# Surrogate-model predictions for materials that may not exist (not first-principles results)

Calculations on AgHg4O8TaW [P-1] with ML-r2SCAN+rVV10 yield an estimated bandgap energy of 1.40 eV.
With ML-r2SCAN+rVV10, we obtain for As2HgRb2Sr [P-4m2] an estimated bandgap energy of 0.37 eV.